Machine-learning estimates, not calculations

formula; space group; case; functional; result
CdTe; -; Be on Cd moving with a neighbouring V_Cd [-2], zinc-blende; ML-r2SCAN; activation energy for migration 1.58 eV
ZrO2; P42/nmc; Zn_int with charge 0, tetragonal; ML-estimated r2SCAN; migration barrier 1.33 eV
GeO2; P42/mnm; As_int carrying total charge +1, rutile; ML-predicted r2SCAN; migration barrier 0.93 eV
Sc2O3; Ia-3; interstitial Cd carrying total charge 0, bixbyite; ML-predicted r2SCAN; rate-limiting migration barrier 0.93 eV
3C-SiC; -; interstitial Fe, q = +1; estimated r2SCAN; rate-limiting migration barrier 2.57 eV